compound & space group & system & functional & remark & result \\
\hline
Sr5Ta4O15 & P-3m1 & - & ML-r2SCANh & - & estimated energy gap including spin-orbit interaction 4.38 eV \\
Ni6Pt5Rh & Immm & - & ML-r2SCAN & - & transport spin polarisation 33 % \\
WCoGa2 & P63/mmc & - & ML-r2SCAN & - & largest gap in the vibrational density of states (VDOS) 1 cm⁻¹ \\
Sr3Al2As4(101) surface & C2/c & - & ML-r2SCAN+rVV10 & - & isotropic part of the surface stress tensor (positive for tension) 0.45 N/m \\
Ca3Sc3Al4Zn5Ga4 & R3m & - & ML-r2SCAN & - & smallest eigenvalue of the unscreened plasma frequency tensor 2.37 eV \\
TaNbTcB4 & Imm2 & - & ML-r2SCAN & - & root mean square (RMS) electron velocity on the Fermi surface 5.34 ×10⁵ m/s \\
AgMn(AsO4)2 & P-1 & - & ML-r2SCAN+U & - & estimated logarithmic volume derivative of the minimum direct bandgap 0.26 eV \\
Al2RhPt3 & R-3m & - & ML-r2SCAN & - & αs (opaque sample) 37.3 % \\
Ca30ZnCuO32 & P4/mmm & - & ML-r2SCAN+U & - & electron effective mass for density of states calculations 9.8 m_0 \\
Be5Ta4O15 & P-3c1 & - & ML-r2SCAN shifted to the HSE06 gap & - & no(589 nm) 2.07 \\
SrAu2F8 & I422 & at 300 K & ML-r2SCAN & - & frequency below which phonons contribute 90% of κL 91 cm⁻¹ \\
Y3RhAu2 & C2/m & - & ML-r2SCAN & - & interband imaginary permittivity ε″ at 3 eV 8.2 \\
MgCdTeSe & R3m & N on Se's site, in the growth that favours it most & ML-r2SCAN+rVV10 with HSE06 band edges & further charges may be stable & formation energy E_f of the defect with charge 0 for a Fermi level at the top of the valence band 2.39 eV \\
Sr6N3I2Cl & P-3m1 & - & ML-r2SCAN + SOC & - & α (VB spin splitting) 0.0000 eV Å \\
CsFrBi & R3m & - & ML-r2SCAN+rVV10 shifted to the HSE06 gap & - & real part of the complex refractive index at 589 nm 2.76 \\
K2CeNpS4 & P2/m & - & ML-r2SCAN+rVV10 shifted to the HSE06 gap & - & coefficient of direct absorption for 589 nm light 0.3 per μm \\
Tm2InIrO8 & Cmmm & - & ML-r2SCAN & - & cv at 298 K 0.300 J/(g K) \\
barium aluminum niobate & P21 & - & ML-r2SCAN & - & ZPE 62.3 meV atom⁻¹ \\
CrNi2Pt & Pnma & - & ML-r2SCAN & - & absolute spin polarisation at the Fermi level 10.2 % \\
LaAcF6 & R-3m & - & ML-r2SCAN shifted to the HSE06 gap & - & no(589 nm) 1.57 \\
Ba2OsCu3Ge4 & P-4m2 & - & ML-r2SCAN & - & elastic stiffness C11 123 GPa \\
Ti2Pt3In & Fmm2 & - & ML-r2SCAN & - & dielectric loss factor ε″ at 633 nm wavelength 24.0 \\
Cs2GaBO4 & Cmm2 & - & ML-r2SCAN & - & vibrational contribution to the free energy at 50 K 70.1 meV atom⁻¹ \\
LuAuAl & P-62m & - & ML-r2SCAN & - & mean sound velocity vm 2.31 km s⁻¹ \\